compound; symmetry; method; total (electronic + ionic) dielectric constant
BaHf(TaO4)2; C2/m; ML-HSE06; 15
CuMoTeO6; P21212; ML-r²SCAN; 17
Pb3Al3NbSi2O14; P321; ML-r²SCAN; 26
Sr2BiSbO6; P21/c; ML-HSE06; 26